Estimates from a network trained on simulations (not first-principles results)

AgCuAsS4 (space group I-4) by ML-DFT (r2SCAN) -> predicted band gap 0.00 eV